Machine-learning estimates, not calculations

monoclinic HfO2 in P21/c, Al on Hf's site next to Cd on Hf's site by ML-HSE06 (remark: shallow levels aren't counted) -> charge-state transition level (1+/0) referenced to the VBM 0.55 eV
alpha-Al2O3 in R-3c, Mo on Al's site next to interstitial Be by estimated HSE06 (remark: shallow levels aren't counted) -> charge-state transition level (0/1-) referenced to the VBM 6.47 eV
4H-SiC in P63mc, Mg on Si's site next to interstitial Cl by ML-predicted HSE06 (remark: shallow levels aren't counted) -> charge-state transition level (1+/0) referenced to the VBM 0.48 eV